Estimates for ideal, clean interfaces

Within ML-predicted r2SCAN+rVV10, ZrRh₃(100) grown on Zr₃Ge(100) is found to have a separation work of 4.86 J m⁻².
PtTe(0001) grown on K₂PdCl₄(201) was studied in ML-predicted r2SCAN+rVV10 (remark: this method failed a lab check: work of separation), where its separation work equals 0.22 J m⁻².
Within ML-predicted r2SCAN+rVV10, NiB(111) grown on LiZnP(110) (remark: this method failed a lab check: work of separation) is found to have a separation work of 1.29 J m⁻².
Within ML-predicted r2SCAN+rVV10, cubic ZrO₂(110) grown on triclinic HfZrO₄(001) [baddeleyite (001)] is found to have a separation work of 2.01 J m⁻².
Within ML-predicted r2SCAN+rVV10, CeO₂(111) grown on CaO₂(001) is found to have a separation work of 0.75 J m⁻².
Hf(10-10) grown on Ca(100) was studied in ML-predicted r2SCAN+rVV10, where its separation work equals 1.74 J m⁻².
Within ML-predicted r2SCAN+rVV10, InSe(0001) [P6₃/mmc] grown on Mg₃Sb₂(0001) is found to have a separation work of 0.37 J m⁻².
Within ML-predicted r2SCAN+rVV10, MgCu₂(110) grown on Sm₂O₂S(0001) (remark: this method failed a lab check: work of separation) is found to have a separation work of 1.28 J m⁻².
tetragonal YSi₂(001) grown on Cr₅B₃(001) was studied in ML-predicted r2SCAN+rVV10, where its separation work equals 5.9 J m⁻².
Pna21 LiB3O5(100) on P2/c ScNbO4(110) was studied in ML-predicted r2SCAN+rVV10, where its separation work equals 1.29 J m⁻².
Within ML-predicted r2SCAN+rVV10, Zr₃O(10-11) grown on monoclinic Al₂O₃(100) (remark: this method failed a lab check: work of separation) is found to have a separation work of 1.23 J m⁻².
TiRe(100) grown on PdSb₂(100) was studied in ML-predicted r2SCAN+rVV10, where its separation work equals 2.94 J m⁻².
Within ML-predicted r2SCAN+rVV10, CuZn(110) bonded to orthorhombic perovskite-type NaTaO₃(120) (remark: this method failed a lab check: a work of adhesion's change between two substrates) is found to have an ideal work of separation (W_sep) of 0.55 J m⁻².
Re(0001) bonded to TiAl-terminated antiperovskite-type Ti₃AlC(001) was studied in ML-predicted r2SCAN+rVV10 (remark: this method has passed no lab check, and failed one on pairs that react), where its ideal work of separation (W_sep) equals 4.02 J m⁻².
Ir(110) grown on ScRh₃(100) was studied in ML-predicted r2SCAN+rVV10, where its separation work equals 4.93 J m⁻².
Within ML-predicted r2SCAN+rVV10, Pd(001) bonded to Ti-terminated 211 MAX-type Ti₂AlN(0001) (remark: this method has passed no lab check, and failed one on pairs that react) is found to have an ideal work of separation (W_sep) of 5.7 J m⁻².